Estimates, from a fitted model

# ML-estimated band gap energy [eV]; ML-estimated formation enthalpy [eV/atom]; ML-estimated atomic volume [Å³/atom]
RbTaSe2O7: 4.50 -1.83 16.2
Mg0.9Sr0.1O: 7.00 -3.08 10.2
HfCr2O10: 2.02 -1.93 15.4
HfSe2Br12: 2.49 -0.65 33
CsSn0.74Ge0.26Br3: 1.90 -1.35 38
Rb2AgBi(IBr2)2: 2.14 -1.12 37
CuAl0.33Ga0.67Te2: 1.47 -0.39 27
Rb6Dy21S34Cl: 2.35 -2.26 26